Machine-learning estimates, not calculations

At the estimated HSE06 level, Ti substituting for Ga immediately neighbouring one C atom in place of a host N atom in wurtzite GaN (P63mc) shows a binding energy for all-neutral constituents of 2.82 eV.